Neural-network predictions (not simulated directly).

When amorphous Ge30Se17Ga8Te45 is calculated with ML-r2SCAN+D3 (remark: a learned potential made the glass), the formation energy is -0.07 eV/atom.